ML-r2SCAN+U predicts that monoclinic Rb2ZnCoF6 [P21/c] has a single-crystal elastic constant C11 of 111 GPa.